* CdF$_{3}$H$_{3}$O (Pnma), (101) slab, from the bulk band edges: ML-r²SCAN+rVV10 ionization energy 8.54 eV
* Ga3Si2 (P-3m1), (01-11) surface: ML-DFT (r2SCAN) work function 4.45 eV
* AsAuO$_{4}$ (C2/c), C substituting for O (C$_{O}$): ML-hybrid DFT (HSE06) (remark: further charges may be stable) transition level above valence band (+1/0) 1.50 eV
* AuSi2Sb3 (Cc): ML-DFT (r2SCAN) bulk modulus 62 GPa
* C$_{2}$NbV$_{2}$ (R$\bar{3}$m), (01$\bar{1}$5) slab: an ML model of the study of adsorption in HSE06+D4 (starting from r²SCAN's structures) adsorption energy of H by HSE06+D4 -1.33 eV
* Co$_{6}$Ge$_{5}$Nb$_{9}$Ni$_{2}$Y$_{2}$ (Cm): ML-DFT (r2SCAN) energy of formation -0.38 eV/atom
* P-4m2 AlInAs2(100) [zincblende (110)] on F-43m YNiBi(110): ML-r²SCAN+rVV10 (remark: this method failed a lab check) work of separation 1.65 J/m²
* As2Mo3O10(TeO3)2 (Cc): ML-DFT (r2SCAN) estimated band gap 2.60 eV
* AlGe$_{2}$Zr$_{2}$ (C2/m), (20$\bar{1}$) slab: an ML model of the study of adsorption in HSE06+D4 (starting from r²SCAN's structures) adsorption energy of O by HSE06+D4 -1.31 eV
* P-3m1 MgI2(0001) on P4/nmm SmSF(001), fit 2: ML-r²SCAN+rVV10 with HSE06 band edges (remark: 4f levels left out) valence offset (film less substrate) 0.21 eV
* Zn$_{0.1875}$Mg$_{0.8125}$S$_{0.75}$Te$_{0.25}$/GaAs$_{1-x}$P$_{x}$ (x = 0.375) heterojunction, (001) orientation, at the in-plane lattice constant of GaAs: ML-HSE06 with spin–orbit coupling (remark: this method failed a lab check) electron barrier from the first layer into the second -0.23 eV
* R$\bar{3}$c InF$_{3}$(01$\bar{1}$2) on P$\bar{4}$m2 AlInAs$_{2}$(100) [zincblende (110)]: ML-r²SCAN+rVV10 with HSE06 band edges valence offset (film less substrate) -5.51 eV
* amorphous Fe–Hf–Ge (53 at.% Fe, 38 at.% Hf and 9 at.% Ge): ML-DFT (r2SCAN) (remark: a learned potential made the glass; the modulus is about 15% above a fully relaxed glass's) Young's modulus 114 GPa
* Fm-3m Cu(110) on Pnma SrH2(011): ML-r²SCAN+rVV10 (remark: this method failed a lab check) work of separation 1.56 J/m²
* amorphous Al46Si46Y8 oxynitride with 40% N: ML-hybrid DFT (HSE06) (remark: a learned potential made the glass) estimated gap with tail states 4.29 eV
* Nb impurity in Ni at T = 750 K: ML-DFT (r2SCAN) free energy of segregation to grain boundaries -0.61 eV
* amorphous Ga–Ge–Se (18 at.% Ga, 15 at.% Ge and 67 at.% Se): ML-hybrid DFT (HSE06) (remark: a learned potential made the glass) estimated gap without tail states 2.18 eV
* amorphous ZrNbO$_{x}$ (Zr:Nb = 79:21): ML-r²SCAN+rVV10 (remark: a learned potential made the glass) formation energy -3.48 eV/atom
* amorphous Ge21As10Se69: ML-r²SCAN+D3 (remark: a learned potential made the glass) formation energy -0.12 eV/atom
* Sc$_{2}$Si$_{3}$Zn$_{6}$ (P3), (11$\bar{2}$2) slab: ML-DFT (r2SCAN) work function 4.28 eV
* AlLu$_{7}$O$_{12}$ (R$\bar{3}$), (21$\bar{3}$1) slab: an ML model of the study of adsorption in HSE06 (starting from r²SCAN's structures) adsorption energy of CO by HSE06 -0.86 eV
* MnO$_{6}$Pt$_{2}$Sn (R3): ML-r²SCAN, with HSE06's ε∞ static permittivity 13.4
* AlCdF$_{6}$Na (P6$_{3}$22): ML-r²SCAN+rVV10 shear modulus 29.2 GPa
* NbRbS$_{3}$ (Pnma), C substituting for Nb (C$_{Nb}$): ML-r²SCAN with HSE06 band edges (remark: further charges may be stable) transition level above valence band (+1/0) 0.69 eV